| formula | space group | system | functional | result |
|---|---|---|---|---|
| Mo3GaSi5 | C2 | - | ML-r2SCAN meta-GGA | shear modulus of elasticity 162 GPa |
| Nd₅Mg₆In₁₁ | Cmmm | Va_Mg⁰, Mg-rich | ML-r2SCAN meta-GGA | energy of formation 0.8 eV |